formula  system  theory  remark  formation energy with the Fermi level at midgap [eV]
spinel In₂MgSe₄  F_Se defect, in the growth limit that most favours this defect  ML-r2SCAN+rVV10 with HSE06 band edges  further charges may be stable  0.76